# Learned estimates of DFT results (not calculations)

- β-Al1.25In0.5Ga0.25O3/β-Al0.5Ga1.5O3 on β-Al1.25Ga0.75O3(010): an ML model of a dielectric-dependent hybrid + spin-orbit coupling (remark: this method failed a lab check) Ev(β-Al1.25In0.5Ga0.25O3) - Ev(β-Al0.5Ga1.5O3) -0.14 eV
- CaSn2O5 in Cmcm: ML-r²SCAN (remark: without LO-TO splitting) highest-frequency Γ mode without LO–TO splitting 741 cm⁻¹
- Hf6MoPt in I4/mmm: ML-r²SCAN elastic shear modulus 63 GPa
- Si7H4Cu2O6S in P-1: ML-r2SCAN+rVV10 effective mass of electrons 1.57 m_0
- Al4GeAs3 in R3: ML-r²SCAN elastic shear modulus 27.1 GPa
- amorphous SiO2/HfO2 with an oxide layer of 75% B and 25% Po: ML-r²SCAN (remark: a learned potential made the glass; this method failed a lab check; the HfO2 is largely crystalline) ΔVth -0.756 V
- AlGaSb2(001)–LaGe interface: ML-r²SCAN interface energy per unit area -0.25 J/m2
- Tb3YN2 in P63/mmc, neutral N vacancy, N-rich: ML-r²SCAN E_f 4.28 eV
- Zr4TaOs5 in P4/mmm: ML-r²SCAN estimated band gap Eg 0.00 eV
- MgAl2O4(110) [Fd-3m]/HoAs(100) [Fm-3m]: ML-r2SCAN+rVV10 (remark: this method failed a lab check) interfacial work of separation 1.21 J/m2
- In0.125Al0.8125Ga0.0625Sb/In0.4375Al0.3125Ga0.25P on InP(001): ML-HSE06 + spin-orbit coupling (remark: this method failed a lab check) Ec(In0.4375Al0.3125Ga0.25P) - Ec(In0.125Al0.8125Ga0.0625Sb) -0.20 eV
- Y27PN26 in Fm-3m, (100) face: ML-r²SCAN ionization potential (IP) 3.23 eV
- MgSb in Pbca: ML-r²SCAN effective mass of electrons 0.34 m_0
- Ti2Se(100) [Pnnm]/PdGa(100) [P213]: ML-r2SCAN+rVV10 (remark: this method failed a lab check) interfacial work of separation 2.48 J/m2
- Ni(001) on LaOBr(001): ML-r2SCAN+rVV10 (remark: this method failed a lab check) interfacial work of separation 0.66 J/m2
- NaAuF4 (sodium tetrafluoroaurate) in C2/c, point defect V_{F}: ML-HSE06 (remark: further charges may be stable) (1+/0) donor level above the valence band 1.90 eV
- BaNdGaO4 in P212121, at 300 K: ML-r²SCAN kL (no isotope scattering) 2.41 W/m·K
- SiGe(001)–SnP3 interface: ML-r2SCAN with HSE06 band edges (remark: this method failed a lab check) Schottky barrier to the conduction band 0.45 eV
- In0.625Al0.375As0.5P0.5/In0.3125Ga0.6875As0.8125P0.1875 grown on InP(001): ML-HSE06 + spin-orbit coupling (remark: this method failed a lab check) Ev(In0.625Al0.375As0.5P0.5) - Ev(In0.3125Ga0.6875As0.8125P0.1875) -0.40 eV
- Y2Se3 (yttrium(III) selenide) in Fddd, point defect Zr_{Y}: ML-HSE06 (remark: further charges may be stable) acceptor ionization energy (0/1-) 2.24 eV
- MoP(0001) [P-6m2]/KCl(110) [Fm-3m], lattice match 2: ML-r2SCAN+rVV10 (remark: this method failed a lab check) interfacial work of separation 0.61 J/m2
- BiGa3O6 in Cmc21: ML-r²SCAN estimated band gap Eg 3.46 eV
- Fm-3m Cu(100) on P-3m1 SrZn2As2(0001): ML-r2SCAN+rVV10 with HSE06 band edges (remark: this method failed a lab check) Schottky barrier to the conduction band 0.58 eV
- YMg2Ag3Sn6 in P4/mmm, (101) face: ML-r²SCAN surface energy σ 0.56 J/m2
- Ta16.2Zr7.4Hf7O69.4 glass: ML-r2SCAN+rVV10 (remark: a learned potential made the glass) E 113 GPa
- Tl2SnTe2S6 in P-3: ML-r2SCAN and r2SCAN+rVV10 static dielectric constant κ 24.5
- MoRuAs2 in P63/mmc, (10-10) face: ML-r²SCAN E_vac − EF 4.89 eV
- AgCO2 (silver oxalate) in P21/c: ML-r²SCAN static dielectric constant κ 7.8
- La15.9Si15.5P3.9O64.7 glass: ML-r2SCAN+rVV10 (remark: a learned potential made the glass) E 71 GPa
- Zr0.8Sc0.2O1.9 in contact with ML WSe2: ML-r2SCAN with hybrid band edges (remark: a learned potential made the glass; this method failed a lab check) ΔEc (Zr0.8Sc0.2O1.9 relative to WSe2) 1.26 eV
- Ru2VO6 in Pc: ML-r2SCAN+U Drude plasma energy ħΩ_p 0.74 eV
- Eu2InSbO7 in Imma: ML-r²SCAN static dielectric constant κ 16.9